Estimates for ideal, clean interfaces

compound & method & remark & result \\
\hline
orthorhombic BaTiO$_3$ (100) covered by YZn (100) & ML-predicted r2SCAN+rVV10 & this method failed a lab check: work of separation & separation work 2.52 J/m2 \\
TaB$_2$ (10$\bar{1}$1) covered by hexagonal C (0001) & ML-predicted r2SCAN+rVV10 & - & separation work 0.34 J/m2 \\
F-43m NiMnSb(110) on Pm-3m YPd3(110) & ML-predicted r2SCAN+rVV10 & - & separation work 3.25 J/m2 \\
RuGe (100) covered by LiF (100) & ML-predicted r2SCAN+rVV10 & - & separation work 0.41 J/m2 \\
TaB$_2$ (10$\bar{1}$1) covered by WC (10$\bar{1}$0) & ML-predicted r2SCAN+rVV10 & - & separation work 3.64 J/m2 \\
Rh (111) covered by ScRh$_3$ (111) & ML-predicted r2SCAN+rVV10 & - & separation work 5.03 J/m2 \\
CaWO$_4$ (001) covered by ZrSi (111) & ML-predicted r2SCAN+rVV10 & this method failed a lab check: work of separation & separation work 0.96 J/m2 \\
SrSnO$_3$ (001) covered by Mg$_2$GeO$_4$ (110) & ML-predicted r2SCAN+rVV10 & - & separation work 3.22 J/m2 \\
InSb (100) covered by Ti$_4$O$_5$ (001) & ML-predicted r2SCAN+rVV10 & this method failed a lab check: work of separation & separation work 1.04 J/m2 \\
NiAl (110) on LiF (001) & ML-predicted r2SCAN+rVV10 & this method failed a lab check: a work of adhesion's change between two substrates & ideal work of separation (W$_{sep}$) 0.37 J/m2 \\
Cd (0001) covered by ThP (100) & ML-predicted r2SCAN+rVV10 & - & separation work 1.14 J/m2 \\
Mg (0001) on VSi$_2$ (11$\bar{2}$1) & ML-predicted r2SCAN+rVV10 & this method has passed no lab check, and failed one on pairs that react & ideal work of separation (W$_{sep}$) 1.94 J/m2 \\
Ni (100) covered by cubic TaN (100) & ML-predicted r2SCAN+rVV10 & - & separation work 3.35 J/m2 \\
ZrB$_{12}$ (111) covered by Gd$_2$BiO$_2$ (001) & ML-predicted r2SCAN+rVV10 & - & separation work 3.88 J/m2 \\
Pt (110) covered by BaMoO$_3$ (111) & ML-predicted r2SCAN+rVV10 & - & separation work 4.16 J/m2 \\
FeNi$_3$ (111) covered by Y$_5$Si$_3$ (0001) & ML-predicted r2SCAN+rVV10 & - & separation work 3.28 J/m2 \\